{"compound": "Ti3GeC2", "space_group": "P63/mmc", "system": "neutral Ge vacancy, Ge-rich", "method": "ML-DFT (r2SCAN)", "formation energy [eV]": 1.9}
{"compound": "MoCrHg2O6", "space_group": "I4/m", "system": "neutral oxygen vacancy (V_O), O-rich", "method": "ML-DFT (r2SCAN)", "formation energy [eV]": 2.5}